Estimates, from a fitted model

For each compound: ML-estimated bandgap [eV]; ML-estimated characteristic Debye temperature [K]; ML-estimated thermal conductivity k [W/(cm K)]
KTb2CuSe4 [Cmcm] is 1.62, 225, 0.0136
Sn0.8Ge0.2HgS3 is 2.16, 188, 0.0068
Cd0.76Mg0.24Se is 2.26, 192, 0.0324
Zr0.2Hf0.8S2 is 1.75, 237, 0.0469
Al2PbS4 is 2.81, 252, 0.0135
LaSc3Se6 is 1.14, 276, 0.0133
Ga2NiTe4 is 0.56, 186, 0.0243
Pd0.9Cu0.1O is 0.95, 319, 0.095
Mg0.75Ba0.25GeO3 is 5.07, 484, 0.0292
Si3FeRu is 0.57, 596, 0.088
Si8Bi2TeH22Br8N2 is 2.41, 168, 0.0117
Lu2GdO4I is 4.62, 275, 0.0249
TiB0.3Cr0.7O3 is 0.75, 654, 0.0363
CdSe0.9S0.1 is 1.74, 185, 0.0392
K2Li2SmScF10 is 8.93, 357, 0.0151
KDy2CuS4 is 2.04, 278, 0.0166
KEu0.25Ce0.75GeS4 is 2.30, 219, 0.0114
Rb6Pr4Zn3Re2O16 is 2.02, 311, 0.0122
Tl6CuTe1.85W0.15O10 is 2.28, 188, 0.0103
GaN0.95O0.05 is 3.24, 614, 0.61
Mn0.8Mg0.2O2 is 1.36, 591, 0.072
CsInSnO4 is 3.35, 298, 0.0271
Pd0.85Cu0.15O is 0.99, 311, 0.093
Ba3InSe4F is 2.70, 203, 0.0077
Rb2Si29 [Cm] is 0.72, 499, 0.109
F2 is 6.13, 157, 0.0233
NaTiAsO5 is 3.34, 496, 0.0307
Mn0.26Co0.74SiN2 is 2.55, 671, 0.094
Na2Se0.1O0.9 is 2.67, 447, 0.053
KMgClF6 is 4.80, 256, 0.0118
SrZnSiS4 is 4.14, 308, 0.0145
GaV4O8 is 0.56, 599, 0.0403